monoclinic ZnCrMo3O8 (#9), at 300 K; ML-r2SCAN+U; isotopically pure lattice thermal conductivity 11.8 W m⁻¹ K⁻¹
monoclinic Sr3V2Cr3S6O5 (#12), at 300 K; ML-r2SCAN+U; isotopically pure lattice thermal conductivity 3.14 W m⁻¹ K⁻¹
triclinic BMg3O4 (#1); ML-r2SCAN meta-GGA; directionally averaged lattice thermal conductivity κ_l at room temperature for a monoisotopic composition (Peierls–Boltzmann equation, r2SCAN) 10.3 W m⁻¹ K⁻¹
orthorhombic Cs4Li2AsP2Se10 (#25), temperature: 300; ML-r2SCAN meta-GGA; directionally averaged lattice thermal conductivity κ_l at room temperature for a monoisotopic composition (Peierls–Boltzmann equation, r2SCAN) 0.303 W m⁻¹ K⁻¹
monoclinic Mg2In6Sn2AsP9 (#5); ML-r2SCAN+rVV10; directionally averaged lattice thermal conductivity κ_l at room temperature for a monoisotopic composition (Peierls–Boltzmann equation, r2SCAN) 20.9 W m⁻¹ K⁻¹
tetragonal FeGeSbO6 (#102), at 300 K; ML-r2SCAN+U; isotopically pure lattice thermal conductivity 24.7 W m⁻¹ K⁻¹
triclinic TlNa3In6SnTe13 (#1), temperature: 300; ML-r2SCAN+rVV10; directionally averaged lattice thermal conductivity κ_l at room temperature for a monoisotopic composition (Peierls–Boltzmann equation, r2SCAN) 0.263 W m⁻¹ K⁻¹
rhombohedral Ba3SrSnO6 (#167), temperature: 300; ML-r2SCAN meta-GGA; directionally averaged lattice thermal conductivity κ_l at room temperature for a monoisotopic composition (Peierls–Boltzmann equation, r2SCAN) 3.9 W m⁻¹ K⁻¹
Cs2BeGeTe4 (I-4), temperature: 300; ML-r2SCAN+rVV10; directionally averaged lattice thermal conductivity κ_l at room temperature for a monoisotopic composition (Peierls–Boltzmann equation, r2SCAN) 0.67 W m⁻¹ K⁻¹
Ba2CuTeO6 (I4/mmm), at 300 K; ML-r2SCAN meta-GGA; isotopically pure lattice thermal conductivity 3.7 W m⁻¹ K⁻¹
monoclinic YbBiF7 (#11), at 300 K; ML-r2SCAN meta-GGA; isotopically pure lattice thermal conductivity 1.22 W m⁻¹ K⁻¹
CdGeAsP (I212121), at 300 K; ML-r2SCAN+rVV10; isotopically pure lattice thermal conductivity 8.5 W m⁻¹ K⁻¹
rhombohedral NaZnInS3 (#160), temperature: 300; ML-r2SCAN meta-GGA; directionally averaged lattice thermal conductivity κ_l at room temperature for a monoisotopic composition (Peierls–Boltzmann equation, r2SCAN) 3.3 W m⁻¹ K⁻¹
triclinic SrZr(PO4)2 (#2), at 300 K; ML-r2SCAN meta-GGA; isotopically pure lattice thermal conductivity 1.95 W m⁻¹ K⁻¹
triclinic LiNiNO4 (#2); ML-r2SCAN meta-GGA; directionally averaged lattice thermal conductivity κ_l at room temperature for a monoisotopic composition (Peierls–Boltzmann equation, r2SCAN) 3.9 W m⁻¹ K⁻¹
cubic bismuth selenide iodide (#216), temperature: 300; ML-r2SCAN+rVV10; directionally averaged lattice thermal conductivity κ_l at room temperature for a monoisotopic composition (Peierls–Boltzmann equation, r2SCAN) 0.78 W m⁻¹ K⁻¹
tetragonal PbHfO4 (#109), at 300 K; ML-r2SCAN meta-GGA; isotopically pure lattice thermal conductivity 11.6 W m⁻¹ K⁻¹
Tb4Sn3O12 (P-1), at 300 K; ML-r2SCAN meta-GGA; isotopically pure lattice thermal conductivity 5.3 W m⁻¹ K⁻¹
LaAlO3 (R-3c), at 300 K; ML-r2SCAN meta-GGA; isotopically pure lattice thermal conductivity 9.9 W m⁻¹ K⁻¹
rhombohedral ZnGeSiO5 (#146); ML-r2SCAN meta-GGA; directionally averaged lattice thermal conductivity κ_l at room temperature for a monoisotopic composition (Peierls–Boltzmann equation, r2SCAN) 6.8 W m⁻¹ K⁻¹
trigonal FeHfTaO6 (#163), at 300 K; ML-r2SCAN meta-GGA; isotopically pure lattice thermal conductivity 5.3 W m⁻¹ K⁻¹
monoclinic Ba2Mn7Ni2O18 (#8), at 300 K; ML-r2SCAN+U; isotopically pure lattice thermal conductivity 11.0 W m⁻¹ K⁻¹
orthorhombic Mg9Sb3As2P (#18); ML-r2SCAN meta-GGA; directionally averaged lattice thermal conductivity κ_l at room temperature for a monoisotopic composition (Peierls–Boltzmann equation, r2SCAN) 1.28 W m⁻¹ K⁻¹
monoclinic Sc2NiB4O10 (#14), at 300 K; ML-r2SCAN+U; isotopically pure lattice thermal conductivity 12.5 W m⁻¹ K⁻¹